Values estimated by a neural network (not first-principles results):

Crystal & Space group & Case & Method & Remark & Result \\
\hline
monoclinic Li$_{5}$SbO$_{5}$(110) & C2/m, No. 12 & from the bulk band edges & ML-HSE06 & - & ionization potential 6.58 eV \\
YOF (0001) with a CuPd (110) overlayer & - & - & ML-r2SCAN+rVV10 with HSE06 band edges & - & electron barrier 3.54 eV \\
amorphous Al$_{2}$O$_{3}$-MgO-SiO$_{2}$-CaO (molar ratio 33.3:41.3:21.3:4) & - & - & ML-r2SCAN+rVV10 & a learned potential made the glass & Young's modulus 121 GPa \\
monoclinic NaPrScTaO$_{6}$ & Pc, No. 7 & - & ML-LDA & - & electronic permittivity 4.51 \\
Ge/AlP$_{0.125}$As$_{0.875}$ grown on AlAs$_{0.875}$Sb$_{0.125}$(001) & - & - & ML-HSE06 with spin–orbit coupling & this method failed a lab check & hole barrier from the first layer into the second 1.23 eV \\
Sc4ZrO & R-3m & (10-17) surface & ML-r2SCAN & - & work function 3.42 eV \\
W3TeS5 & C2/m & - & ML-HSE06 & - & electronic permittivity 11.0 \\
Cu$_{2}$MgSiS$_{4}$ (110) with a cubic CuI (100) overlayer & - & - & ML-r2SCAN+rVV10 with HSE06 band edges & - & valence offset (film less substrate) 0.81 eV \\
interface between HfW$_{2}$ and AlN (000$\bar{1}$) & - & - & ML-r2SCAN with HSE06 band edges & this method failed a lab check & electron barrier 1.15 eV \\
tetragonal CuGa$_{2}$O$_{4}$ (copper gallium oxide) & I4$_{1}$/amd, No. 141 & zirconium replacing copper, optimal growth conditions for forming the defect & ML-r2SCAN with HSE06 band edges & further charges may be stable & formation energy with Fermi level in mid gap 1.16 eV \\
monoclinic KNa$_{3}$Ga$_{4}$Te$_{8}$ (potassium sodium gallium telluride) & P2$_{1}$, No. 4 & - & ML-r2SCAN and r2SCAN+rVV10 & - & electronic permittivity 6.36 \\
orthorhombic Zr$_{4}$Cd$_{3}$NiN$_{8}$ (zirconium cadmium nickel nitride) & Cmc2$_{1}$, No. 36 & - & ML-HSE06 & - & predicted band gap 1.78 eV \\